- face-centered cubic ruthenium, single phosphorus impurity atom: ML-r²SCAN ΔH_sol (elemental solute reference) 0.1 eV
- copper (No. 225), single aluminum impurity atom: ML-r²SCAN ΔH_sol (elemental solute reference) -0.8 eV
- calcium lanthanum nickel germanide CaLaNi4Ge2 (No. 187), single Ni ↔ Ca site swap, charge: 0: ML-r²SCAN close anti-site pair energy 3.2 eV
- Nb3Te deposited on β-Ga2O3(100): ML-r2SCAN with HSE06 band edges (remark: this method failed a lab check) ΦBn 0.4 eV
- junction between β-Al1.25In0.5Ga0.25O3 and β-AlIn0.25Ga0.75O3 on a (001) β-Al0.5In0.25Ga1.25O3 substrate: an ML model of a dielectric-dependent hybrid with spin–orbit coupling (remark: this method failed a lab check) valence band step from β-AlIn0.25Ga0.75O3 to β-Al1.25In0.5Ga0.25O3 0.0 eV
- mercury tungstate (No. 60): ML-r²SCAN (remark: without LO-TO splitting) highest Γ-point phonon frequency 924 cm^-1
- intermetallic Sc3SnZn4 (No. 123): ML-r²SCAN elastic shear modulus 47 GPa
- film of amorphous Ta0.8La0.2O2.3 on GaN: ML-r2SCAN with hybrid band edges (remark: a learned potential made the glass; this method failed a lab check) conduction band offset (Ta0.8La0.2O2.3 relative to GaN) 1.5 eV